Estimates, from a fitted model

# ML-estimated atomic volume Ω [Å³]; ML-estimated ΔH_f [eV/atom]
K$_{10}$Th$_{3}$Ta$_{10}$S$_{36}$: 24.8, -1.43
ZnAsPu: 21.0, -0.90
U3Ni7B2: 12.98, -0.38
U1.8Ti0.2SiLi4S10: 21.2, -1.40
ThCdMo$_{3}$S$_{12}$: 25.1, -0.79
U$_{0.47}$Ti$_{2.53}$O$_{6}$: 11.24, -3.35
KU$_{2}$InO$_{8}$: 15.35, -2.87
NdPuAs$_{4}$: 22.5, -1.04